A fitted model's guesses for known or invented materials (not calculations)

* BeSiP2 [I-42d], (110) surface: ML-RPBE RPBE ΔE<sub>ads</sub>(*H) -0.22 eV